| crystal | symmetry | theory | remark | highest-frequency Γ mode without LO–TO splitting [1/cm] |
|---|---|---|---|---|
| O3SmV | Pmn2_1 | ML-r2SCAN+U | without LO-TO splitting | 678 |
| tristrontium dinitride | Ia-3 | ML-r2SCAN+rVV10 | without LO-TO splitting | 415 |
| AgRh5S8 | F-43m | ML-r2SCAN | without LO-TO splitting | 392 |
| monocalcium silicate | C2/c | ML-r2SCAN | without LO-TO splitting | 1128 |